Estimates, from a fitted model

# ML-estimated band gap [eV]; ML-estimated bulk modulus [GPa]; ML-estimated Debye temperature [kelvin]; ML-estimated melting temperature [kelvin]
Cd0.9Al0.1O | 2.70 135 322 1575
Y2InCoO6 | 2.25 179 470 2098
rhombohedral GaBiSe3 (R3m, No. 160) | 1.18 36.7 174 973
Ag0.67Na0.33YSiS4 | 2.89 56 294 1289
Tl2Mg3Se4 | 2.18 32.5 186 1217
Na2Nd2GeS6 | 2.95 37.9 257 1236
Be0.11Zn0.89S | 3.81 81 360 1722
Na2AgP0.02Sb0.98 | 1.01 25.4 199 851
GeSrS2 | 2.22 42.3 265 1224
Ag2Sr2(SO4)3 | 4.86 57 311 1076
Nd4ZrTe4Se4 | 0.48 62 223 1762
RbCu2BCl2O3 (R32) | 3.04 28.0 236 973
Al0.98Ga0.02AgO2 | 3.21 176 464 1806
SrBe2As2 | 1.36 69 393 1825
Cu0.0097Ag0.0003Bi2Te3 | 0.19 33.5 160 850
Pr3Nb0.75Ta0.25O7 | 3.68 120 411 2249
CsSrPO4 | 7.21 53 315 1570
Ho2Hf0.99Sn0.01S5 | 1.48 93 300 1893
BaTbCuS3 | 2.29 58 272 1592
FeSb2F9 | 3.30 24.0 237 641
Nb0.5Ta1.5CuO6 | 2.45 162 434 1864
RbYSe0.02S1.98 | 3.94 46.5 294 1860
ZnBi4Pb2S9 | 1.07 41.2 195 1049
Ge0.97Cr0.03Te | 0.65 36.7 215 865